Task: estimate the ML-r²SCAN result for the (100) surface of CaZrS3 (space group P21/c).
Answer: ionization potential 6.04 eV

Task: estimate the ML-r2SCAN+rVV10 result for the (001) surface of MnHf3S8 (space group #14).
Answer: ionization potential 6.43 eV

Q: What does ML-r²SCAN give for the (100) surface of Li2VBr5 (space group C2/c)?
A: The ionization potential is 6.52 eV.

Task: estimate the ML-r²SCAN result for the (110) surface of VHfF6 (space group #225).
Answer: ionization potential 4.76 eV

Task: estimate the ML-r2SCAN+rVV10 result for the (221) surface of Ag2CdGeS2Se2 (space group #5).
Answer: ionization potential 5.77 eV

Q: What does ML-r²SCAN give for the (010) surface of CdS (space group Cmc21)?
A: The ionization potential is 6.25 eV.

Task: estimate the ML-r2SCAN+rVV10 result for the (113) surface of La3InS6 (space group #36).
Answer: ionization potential 5.47 eV

Task: estimate the ML-r2SCAN+rVV10 result for the (221) surface of thallium hexachlorostannate (Tl2SnCl6) (space group #225).
Answer: ionization potential 7.63 eV